Note: every value here is a machine-learned estimate of the named method's result; none was calculated or measured. Some random noise has been added.

Turning to the Pt(001)/ZrSiO4(100) (zircon structure) stack with 0.20 ML of Cl between the layers (remark: not checked against measurements), the surrogate r2SCAN meta-GGA relaxed separation work (lower of the values for leaving the impurity on the film or on the substrate) amounts to 0.2 J/m².
For reference, the surrogate r2SCAN meta-GGA dopant segregation energy (best interface site relative to the semiconductor interior, negative if the interface is preferred) for a substitutional As atom where IrSn2 (relaxed from COD 9009019) meets Si(110) (remark: an idealized interface) is -0.76 eV.
Surrogate HSE06 hybrid DFT predicts the pairing energy for neutral defects (isolated defects minus complex) for the Al-Cr pair (Al(Ge)–Cr(Ge)) in zinc blende SiGe (F-43m, cubic, ordered alloy phase) to be about 0.5 eV.
Within surrogate r2SCAN meta-GGA, the segregation energy for Co on Ge(110) with Al occupying one Ge site at the interface (remark: an idealized interface) comes to about -1.2 eV.
The relaxed separation work for Cu(111) on AlF3(01-12) (rhombohedral trifluoride structure) with N at a dose of 6.9e14 cm^-2 where the two meet (remark: this method failed a lab check: a work of adhesion's change between two substrates), according to surrogate r²SCAN+rVV10, is 0.4 J/m².
If you need the work of separation for an interface holding 7.5 B atoms per square nanometre between Sn(100) and Pd2Si(11-21) (Fe2P structure) (remark: this method has passed no lab check, and failed one on pairs that react), surrogate r²SCAN+rVV10 gives 1.2 J/m².
If surrogate r2SCAN meta-GGA is used for Be occupying one Si site at the Si(100) face beneath a layer of Sc0.6La0.4O1.5 (remark: an idealized interface; a learned potential made the glass), the resulting dopant segregation energy (positive if the dopant prefers the semiconductor interior to every interface site) is -0.5 eV.
We report the surrogate r2SCAN meta-GGA segregation energy per atom (most stable interface position minus a position inside the semiconductor) for one Pd atom in an interstitial position at the plane of contact between IrSi and SiGe(110) (remark: an idealized interface) as about -1.24 eV.
Entry for the Ag(111)/MoB2(01-12) (rhombohedral MoB2 structure) stack with an amount of F equivalent to 0.42 ML between the layers (remark: this method has passed no lab check, and failed one on pairs that react): surrogate r²SCAN+rVV10 relaxed work of adhesion = 0.77 J/m².
The surrogate HSE06 hybrid DFT value of the pairing energy for neutral defects (positive = bound) for the oxygen-silver pair (O_C–Ag_i) in cubic C (Fd-3m) is about 6.1 eV.
The surrogate r²SCAN+rVV10 value of the relaxed work of separation for an overlayer of Ir(111) on MgWO4(010) (wolframite structure) with O at a dose of 1.2e15 cm^-2 at the buried interface (remark: this method failed a lab check: a work of adhesion's change between two substrates) is 0.6 J/m².
The surrogate r²SCAN+rVV10 result for the relaxed interfacial work of separation of Au(001) in contact with In2O3(110) (bixbyite structure) across an interface containing 1.1e15 atoms/cm² of H (remark: this method failed a lab check: a work of adhesion's change between two substrates) is 0.8 J/m².
Evaluating the impurity-modified work of separation for the interface between Ni(111) and RuO2(110) (rutile structure) containing an amount of Mg equivalent to 0.20 ML (remark: not checked against measurements) with surrogate r2SCAN meta-GGA gives 1.3 J/m².
Next is the In(101)/LiF(001) (rock salt structure) interface with Cl at a coverage of 1.17 ML (remark: this method failed a lab check: a work of adhesion's change between two substrates), where surrogate r²SCAN+rVV10 puts the relaxed work of separation at 0.37 J/m².
This section concerns a pair made of a Na interstitial defect and Ga incorporated on the Ge sublattice in zinc-blende SiGe (ordered alloy), whose E$_{b}$ (neutral pair from neutral constituents, energy released on pairing) in surrogate HSE06 hybrid DFT is about 1.6 eV.
With exchange and correlation described by surrogate HSE06 hybrid DFT, the complex binding energy (positive = bound) for neutral pair from neutral constituents for a defect pair of a Li interstitial defect and a single vacancy in C (Fd-3m) is 5.45 eV.
